Estimates only: a machine-learned model predicted what each named method would give, and no value below is a calculation or measurement. Some random noise has been added.

The predicted pair stabilization energy (energy saved by combining two neutral defects into a neutral complex) for the 1NN complex of an extra Hf atom between lattice sites with Si substituting for La in La2O3 (P-3m1), using ML-estimated HSE06, is 1.38 eV.
Our ML-estimated HSE06 estimate of the binding energy (separated minus paired, all defects neutral) for quartz-type GeO2 with Ag on the Ge sublattice sitting right next to the Sc interstitial is about 6.3 eV.
According to ML-estimated HSE06, the defect-pair binding energy for GaN containing a single Au interstitial and Sb occupying one N site as nearest neighbours (remark: all defects neutral) equals 0.9 eV.
The short answer is that the ML-estimated HSE06 pair stabilization energy (energy saved by combining two neutral defects into a neutral complex) for the first-neighbour pair formed by the Ti_i defect and a single B interstitial in orthorhombic Si2N2O is about 3.0 eV.
If ML-estimated HSE06 is used for a defect pair in bixbyite Y2O3 with substitutional Mo on the Y site next to one Ag atom in an interstitial position, the resulting neutral-pair binding energy (positive when the pair is more stable than its separate neutral parts) is about 0.5 eV.
Method: ML-estimated HSE06; property: defect-pair binding energy; structure: an empty Mo lattice site paired with the Bi_Te substitutional defect at nearest-neighbour distance in monolayer MoTe2 (remark: all defects neutral); value: 0.75 eV.
The predicted pair dissociation energy (energy needed to split the neutral pair into isolated neutral defects) for GaAs containing the W interstitial and one Ru atom in place of a host Ga atom as nearest neighbours, using ML-estimated HSE06, is 1.1 eV.
Density functional theory with ML-estimated HSE06 puts the binding energy for a complex of Cd substituting for Si and the N-on-O substitution at nearest-neighbour separation in SiO2 (remark: all defects neutral) at about 1.32 eV.
For a system consisting of S substituting for O as a nearest neighbour of an extra B atom between lattice sites in rutile GeO2, the ML-estimated HSE06 binding energy (cost of moving the two defects far apart, all species neutral) is about -0.1 eV.
The table lists the ML-estimated HSE06 pairing energy (isolated neutral defects minus neutral pair, positive if bound) for the Pt-on-Cd substitution as a nearest neighbour of a single Cd vacancy in CdTe (F-43m) as about 0.70 eV.
